Estimates for ideal, clean interfaces

| crystal | theory | remark | ideal work of separation [J m⁻²] |
|---|---|---|---|
| Fm-3m Al(110) on P-3m1 SrZn2P2(0001) | surrogate r2SCAN+rVV10 | this method failed a lab check: work of separation | 0.97 |